These calculated values have been blurred a little, so none is exact.

Entry for the H<sub>i</sub>-F<sub>O</sub> complex in ferroelectric orthorhombic hafnium dioxide: approximate HSE binding energy (isolated defects minus complex) for F<sub>O</sub>′ + H<sub>i</sub>′ ⇌ (F<sub>O</sub>-H<sub>i</sub>)′′ = about 0.5 eV.
Estimated (+2/+1) defect level above the top of the valence band for Si on Zr's site next to interstitial O in monoclinic ZrO2 (P21/c) (remark: the host may rearrange around Si_Zr–O_i(+2)) (approximate r²SCAN): -0.1 eV.
Based on approximate HSE06 + SOC, the valence-band edge of Al<sub>0.625</sub>Ga<sub>0.375</sub>N above that of Al<sub>0.9375</sub>Ga<sub>0.0625</sub>N for the Al<sub>x</sub>Ga<sub>1−x</sub>N (x = 0.625)/Al<sub>x</sub>Ga<sub>1−x</sub>N (x = 0.9375) heterojunction, strained to AlN (0001) (remark: this method failed a lab check: barrier for holes) is estimated at 0.4 eV.
In the approximate HSE description of the Va<sub>O</sub>-Lu<sub>Hf</sub> complex in monoclinic hafnium dioxide (P2<sub>1</sub>/c), the binding energy (isolated defects minus complex) for neutral defects is about 4.62 eV.
Next is interstitial H next to interstitial O in α-Al2O3 (R-3c) (remark: the host may rearrange around H_i–O_i(-3)), where approximate PBE0 puts the (-1/-3) defect level above the top of the valence band at about 6.8 eV.
Property: migration barrier height along [1 -1 0]; system: F<sub>i</sub> diffusion in rutile titania (singly positive) (remark: At the highest saddle the closed shell isn't the lowest electronic state); approximate HSE value: about 3.25 eV.
Entry for In substituting for Ge or Si at the interface between Si<sub>0.5</sub>Ge<sub>0.5</sub> and the Ge(001) substrate (1.55×10¹⁴ per cm²) (remark: the alloy is an ordered stand-in): approximate r²SCAN E(Ge site, 6th atomic layer of Ge) − E(main interface site) = 0.0 eV.
Here the binding energy (isolated defects minus complex) for Fermi energy at the conduction band edge for the H<sub>i</sub>-Va<sub>O</sub> complex in α-quartz silicon dioxide is given by approximate HSE as about 0.63 eV.
Evaluating the valence-band edge of Al<sub>0.875</sub>Ga<sub>0.125</sub>As<sub>0.8125</sub>Sb<sub>0.1875</sub> above that of GaAs for Al0.875Ga0.125As0.8125Sb0.1875/GaAs on GaAs(001) with approximate HSE06 + SOC gives about -0.30 eV.
The approximate HSE prediction for the interface segregation energy E<sub>seg</sub> with respect to bulk Ge of substitutional Te on the Ge site at the GaAs/Ge(110) interface (1.46×10¹⁴ per cm²) is about -0.33 eV.
Question: For AlP0.6875Sb0.3125/AlP0.4375Sb0.5625 on InP(001), what is the conduction-band edge of AlP<sub>0.4375</sub>Sb<sub>0.5625</sub> above that of AlP<sub>0.6875</sub>Sb<sub>0.3125</sub> in approximate HSE06 + SOC? Answer: 0.14 eV.
[approximate HSE] The (-1/-2) defect level below the bottom of the conduction band for the Va<sub>Zn</sub>-Cu<sub>Zn</sub> complex in zinc(II) oxide is 1.50 eV.
Our approximate r²SCAN+rVV10 with HSE06 band edges estimate of the conduction-band edge of GeBi<sub>2</sub>Te<sub>4</sub> above that of In<sub>2</sub>Se<sub>3</sub>-tet for GeBi<sub>2</sub>Te<sub>4</sub>/In2Se3-tet bilayer is about -1.23 eV.
For the InP/InAs<sub>1−x</sub>P<sub>x</sub> (x = 0.25) heterojunction, strained to In<sub>0.5625</sub>Al<sub>0.4375</sub>As (110), the conduction-band edge of InAs<sub>0.75</sub>P<sub>0.25</sub> above that of InP expected from approximate HSE06 + SOC is -0.3 eV.
Note on W<sub>i</sub> diffusion in zinc(II) selenide (triply positive, unpaired electrons: 3): energy barrier for three-dimensional migration with approximate HSE is 1.6 eV.
If you need the conduction-band edge of SnSe<sub>2</sub> above that of HfNBr for SnSe<sub>2</sub>/HfNBr bilayer, approximate r²SCAN+rVV10 with HSE06 band edges gives -0.8 eV.
Turning to Fm-3m Cu(100) on Cmcm La3TaO7(100) (remark: this method failed a lab check: a barrier's change between two metals on one substrate), the approximate r²SCAN+rVV10 with HSE06 band edges Φ<sub>Bn</sub> amounts to about 3.11 eV.
